* ZrMo2N4 (space group Pbcm): ML-HSE06 hybrid DFT below-gap reflectance 0.33